Machine-learning estimates, not calculations

InP (F-43m), mobile interstitial Cr in charge state +3, zinc-blende by surrogate r2SCAN -> long-range migration barrier 1.48 eV
rutile SnO2, nearest-neighbour pair of one Be atom in place of a host Sn atom and one Ti atom in place of a host Sn atom by surrogate HSE06 (remark: shallow levels aren't counted) -> transition level above valence band (+1/0) 0.56 eV
wurtzite GaN, Hf on Ga's site next to interstitial C by ML-HSE06 -> binding energy for all-neutral constituents 1.46 eV
anatase TiO2 (I41/amd), Sc_Ti substitutional defect as a nearest neighbour of Y substituting for Ti by ML-HSE06 -> neutral binding energy 0.45 eV
HfZrO4 (Pc), one Mn atom in place of a host Zr atom as a nearest neighbour of Mg occupying one Hf site, an ordered alloy by ML-HSE06 (remark: shallow levels aren't counted) -> energy of the -1/-2 transition above the valence band top 1.58 eV
zinc-blende SiGe (F-43m), complex of Cu at an interstitial site and substitutional P on the Ge site at nearest-neighbour separation, an ordered alloy by ML-HSE06 (remark: shallow levels aren't counted) -> +2/0 transition level relative to the CBM (downward) 0.6 eV
cubic BN, Ge at a site normally held by B paired with a single N vacancy at nearest-neighbour distance by surrogate HSE06 -> pair binding energy at total charge -1 6.19 eV
α-Al2O3 (R-3c), Fe on Al's site next to Ta on Al's site by ML-predicted HSE06 (remark: shallow levels aren't counted) -> transition level for +2/+1 relative to the VBM 2.83 eV
ZnTe (F-43m), vanadium migration by the interstitial mechanism, zinc-blende, charge +2 by ML-DFT-r2SCAN -> migration barrier 1.27 eV
bulk 2H-WS2, Co interstitial beside a Ca atom occupying a W site by ML-estimated HSE06 -> binding energy of the pair in charge state 0 0.95 eV
Si-I, nearest-neighbor pair of a Cr_i interstitial and interstitial Cr by estimated HSE06 -> binding energy (positive if they attract) (Cr_i(+1) + Cr_i(+1) → Cr_i–Cr_i(+2)) 0.21 eV
SrTiO3 (I4/mcm), Al atom at an interstitial site carrying total charge +3, tetragonal by ML-r2SCAN -> diffusion barrier 0.82 eV